Machine-learning estimates, not calculations

| Formula | Method | Remark | Work of separation [J/m²] |
|---|---|---|---|
| Fd-3m ZnAl2S4(100) on P-1 HfZrO4(001) [baddeleyite (001)] | ML-estimated r2SCAN+rVV10 | - | 1.47 |
| YGa₂(0001) (P6/mmm) grown on Ru(10-10) (P6₃/mmc) | ML-estimated r2SCAN+rVV10 | - | 3.71 |
| TiH₂(101) (I4/mmm) grown on LaRh₂(100) (Fd-3m) | ML-estimated r2SCAN+rVV10 | - | 2.76 |
| PbS(110) (Fm-3m) grown on LaScO₃(100) (Pnma) | ML-estimated r2SCAN+rVV10 | - | 0.94 |
| YPt₂(110) (Fd-3m) grown on Pt₅Se₄(001) (P2₁/c) | ML-estimated r2SCAN+rVV10 | - | 1.98 |
| Au(100) (Fm-3m) grown on AgInTe₂(001) (I-42d) | ML-estimated r2SCAN+rVV10 | this method failed a lab check: work of separation | 1.54 |
| MgPd(100) (Pm-3m) grown on TeO₂(101) (P4₁2₁2) | ML-estimated r2SCAN+rVV10 | this method failed a lab check: work of separation | 2.33 |
| CaO(110) (rock salt type) with a TiN(001) overlayer | ML-estimated r2SCAN+rVV10 | this method failed a lab check: a work of adhesion's change between two substrates | 1.25 |